Neural-network predictions for known or invented materials (not simulated directly):

ML-DFT (r2SCAN) run on Ca3La3Y2Er2Pd10 [Pm, no. 6] finished: shear modulus G = 24.2 GPa
ML-r²SCAN+rVV10 run on I4/mmm indium (001)/P-3m1 zirconium disulfide (0001) interface, fit 2 (remark: this method failed a lab check) finished: ideal work of separation = 0.50 J m⁻²
ML-DFT (r2SCAN) run on Sc(SeO3)(OH) [P-1, no. 2] finished: conduction-band effective mass = 3.2 mₑ
ML-r²SCAN with HSE06 band edges run on Ca3ZrSi2O9 [P2_1/c, no. 14], substitutional C on the O site (remark: further charges may be stable) finished: (+1/0) defect level above the top of the valence band = 2.79 eV
ML-DD-RSH-CAM run on CaSc2TiO6 [R3, no. 146], substitutional Mo on the Sc site (remark: further charges may be stable) finished: (+1/0) defect level above the top of the valence band = 4.58 eV
ML-DFT (r2SCAN) run on a-Si0.53Al0.33Y0.14Ox (remark: a learned potential made the glass) finished: static dielectric constant ε0 = 6.73
ML-DFT (r2SCAN) run on osmium dioxide/AlGaAs2 (001) finished: interface energy E_int = -3.51 J m⁻²
ML-r²SCAN+rVV10 run on amorphous Sb65Mg35 oxide (remark: a learned potential made the glass) finished: ρ = 5.28 g/cm³
ML-DFT (r2SCAN) run on YCu2In5 [Immm, no. 71], (121) slab finished: E_surf = 0.61 J m⁻²
ML-DFT (r2SCAN) run on La3Zr7Ir4 [C2/m, no. 12] finished: estimated bandgap = 0.00 eV
ML-DFT (r2SCAN) run on MoHf3O [Pm-3m], (111) surface finished: E_surf = 2.00 J m⁻²
ML-hybrid DFT (HSE06) run on Mg5V3O [Cmcm] finished: ΔHf = -0.43 eV/atom
ML-r²SCAN+rVV10 run on MoO2F2 [Cmcm] (remark: without LO-TO splitting) finished: highest-frequency Γ mode without LO–TO splitting = 1003 cm^-1
ML-r²SCAN+rVV10 run on MoOF2 [P2_1, no. 4], (001) slab finished: ionization potential = 6.19 eV
ML-r²SCAN+rVV10 run on CuCd(OH)Cl2 [Pmm2, no. 25] finished: conduction-band effective mass = 0.37 mₑ
ML-DFT (r2SCAN) run on MgZn6Ga6Au4 [P-1] finished: incompressibility = 84 GPa
ML-DFT (r2SCAN) run on Ti2V3C4 [P31m, no. 157] finished: bulk resistivity at room temperature = 41.6 micro-ohm cm
ML-hybrid DFT (HSE06) run on Na3PdIn3O8 [R-3m] finished: ion-clamped dielectric constant = 3.77
ML-r²SCAN+rVV10 run on Ce2SeCl2F2 [R-3m, no. 166], (20-25) slab finished: E_surf = 0.49 J m⁻²
ML-DFT (r2SCAN) run on Zn2ScAlS5 [P3m1, no. 156], (11-20) slab, from the bulk band edges finished: ionization potential = 5.81 eV
ML-DFT (r2SCAN) run on Sr4AgZn [P4/mmm], (101) surface finished: electron work function = 2.63 eV
ML-r²SCAN+rVV10 run on Sb [R-3m, no. 166], gallium dissolved at low concentration finished: solution energy referenced to the solute's elemental chemical potential = 0.24 eV
ML-DFT (r2SCAN) run on BaAcPO5 [P3221], (10-10) surface, from the bulk band edges finished: ionization potential = 5.54 eV
ML-HSE06 with spin–orbit coupling run on AlGaSb (Al content 87.5%)/SiGe (Ge content 25%) heterojunction, pseudomorphic on InP(110) (remark: this method failed a lab check) finished: VBM of the first layer relative to the second layer = 0.31 eV